Surrogate-model predictions

Crystal & Space group & Case & Theory & Result \\
\hline
cubic gallium arsenide & - & lithium at an interstitial site adjacent to a substitutional selenium impurity at the arsenic site & ML-HSE & binding energy (positive if bound) for neutral pair from neutral constituents -0.12 eV \\
alpha-alumina & - & lithium at an interstitial site adjacent to a substitutional scandium impurity at the aluminum site & estimated HSE & binding energy (positive if bound) for neutral pair from neutral constituents 1.11 eV \\
orthorhombic hafnium oxide (HfO2) & Pca21 & substitutional sodium impurity at the hafnium site adjacent to a substitutional bromine impurity at the oxygen site & surrogate HSE & binding energy (positive if bound) for Fermi level at the conduction band minimum 0.57 eV \\
α-quartz SiO2 & P3221 & N on O's site next to interstitial C & surrogate HSE & binding energy (positive if bound) for neutral pair from neutral constituents 3.19 eV \\